Rough figures, taken from calculations and perturbed at random

When N on O's site next to Si on Hf's site in HfZrO4 (Pc) (an ordered alloy) is calculated with approximate DFT-HSE06 (remark: N_O–Si_Hf(+4) has rearranged away from the named sites), the transition level (4+/3+) above Ev is 1.67 eV.